Within ML-r2SCAN meta-GGA, iron disulfide (No. 52) is found to have an average electron effective mass of 1.4 m_e.

Within ML-r2SCAN meta-GGA, MgHfMoO6 (P42nm) is found to have an average electron effective mass of 2.4 m_e.

Rb2LiCr3B3S11 (No. 36) was studied in ML-r2SCAN meta-GGA, where its average electron effective mass equals 4 m_e.

Within ML-r²SCAN+rVV10, Bi3O2Se3 (I4/mmm) is found to have an average electron effective mass of 0.23 m_e.

Within ML-HSE06 with spin-orbit coupling where it matters, over all directions, LiCdInP2 (No. 115) is found to have an average electron effective mass of 0.11 m_e.

LiGaSi2As4 (No. 82) was studied in ML-r2SCAN meta-GGA, where its average electron effective mass equals 0.3 m_e.

Within ML-r²SCAN+rVV10, NiH24C24N4O10 (No. 2) is found to have an average electron effective mass of 7 m_e.

Within ML-r²SCAN+rVV10, C12H14PbN4O7S (Cc) is found to have an average electron effective mass of 8 m_e.

Within ML-r²SCAN+rVV10, C11H13F3O9Zn (No. 2) is found to have an average electron effective mass of 7 m_e.

Within ML-r2SCAN meta-GGA, Cr2ReO6 (No. 136) is found to have an average electron effective mass of 1.7 m_e.

Within ML-r2SCAN meta-GGA, melilite-type Sr2MgGe2O7 is found to have an average electron effective mass of 0.4 m_e.

SrCaSe2 (No. 194) was studied in ML-r²SCAN+rVV10, where its average electron effective mass equals 0.5 m_e.

Within ML-r²SCAN+rVV10, In31TcTe16Se32 (No. 8) is found to have an average electron effective mass of 1.0 m_e.

P4Te3Se3 (No. 8) was studied in ML-r²SCAN+rVV10, where its average electron effective mass equals 0.25 m_e.

Within ML-r2SCAN meta-GGA, Mg2F5 (P-1) is found to have an average electron effective mass of 12 m_e.

Rb3Ca2F7 (No. 139) was studied in ML-r2SCAN meta-GGA, where its average electron effective mass equals 0.5 m_e.

Sr3H14C20Br8 (No. 2) was studied in ML-r²SCAN+rVV10, where its average electron effective mass equals 1.4 m_e.

praseodymium cuprate (No. 139) was studied in ML-r²SCAN+U, where its average electron effective mass equals 0.8 m_e.

Within ML-r2SCAN meta-GGA, Ho2S3 (Pnma) is found to have an average electron effective mass of 0.4 m_e.

Within ML-r²SCAN+rVV10, RbZrS2F (No. 11) is found to have an average electron effective mass of 0.9 m_e.

Within ML-r²SCAN+U, NiSc2SnO6 (No. 146) is found to have an average electron effective mass of 0.7 m_e.

Within ML-r2SCAN meta-GGA, Ca2TiO(PO4)2 (Cc) is found to have an average electron effective mass of 4 m_e.

Within ML-r2SCAN meta-GGA, CaCd(O2)2 (P21) is found to have an average electron effective mass of 1.4 m_e.

Within ML-r2SCAN meta-GGA, MgAlO(BO3) (No. 2) is found to have an average electron effective mass of 0.5 m_e.